{"formula": "CdCl2 homobilayer", "xc": "ML-r²SCAN+rVV10", "remark": "this method failed a lab check", "W_sep [J m-2]": 0.181}
{"formula": "Hf2RuTl2", "sg": "I4/mmm", "xc": "ML-PBEsol", "formation energy per atom [eV/atom]": -0.18}
{"formula": "LiAgIn2S4", "sg": "No. 121", "case": "temperature: 300", "xc": "ML-r2SCAN", "isotropic average of the lattice thermal conductivity tensor at 300 K without isotopic disorder (phonon Boltzmann equation, r2SCAN meta-GGA) [W/mK]": 2.87}
{"formula": "Cd2HfO4", "sg": "R-3", "case": "(0001) surface, from the bulk band edges", "xc": "ML-HSE06", "VBM depth below vacuum [eV]": 6.75}
{"formula": "InSb0.0625As0.9375/InP0.5625As0.4375 heterojunction, (001) orientation, at the in-plane lattice constant of InP", "xc": "ML-HSE06 with spin–orbit coupling", "remark": "this method failed a lab check", "CBO (InAs0.4375P0.5625 − InAs0.9375Sb0.0625) [eV]": 0.27}
{"formula": "La2YP6Pd12", "sg": "No. 129", "xc": "ML-r2SCAN", "electrical resistivity at 300 K [micro-ohm cm]": 72}
{"formula": "a-SiO2 with a MoPd overlayer", "xc": "ML-r2SCAN", "remark": "a learned potential made the glass", "unrelaxed W_sep [J m-2]": 0.58}
{"formula": "aluminum antimonide (110) covered by pentavanadium trisilicide", "xc": "ML-r2SCAN", "specific interface energy γ_i [J m-2]": 1.61}